Crystal & Method & Remark & Φ_Bp [eV] \\
\hline
Fm-3m Au(111) on I-42d MgGeP2(110) & ML-r²SCAN+rVV10 with HSE06 band edges & this method failed a lab check & 1.02 \\
NbIr3(110) (Pm-3m)/MgTe(11-20) (P63mc) stack & ML-r²SCAN+rVV10 with HSE06 band edges & this method failed a lab check & 1.62 \\
Sr(10-11) (P63/mmc)/CsPbF3(100) (Pm-3m) stack & ML-r²SCAN+rVV10 with HSE06 band edges & this method failed a lab check & 2.45 \\
NbTe4(100) (P4/mcc)/Sr2PdO3(001) (Immm) stack & ML-r²SCAN+rVV10 with HSE06 band edges & this method failed a lab check & 0.96 \\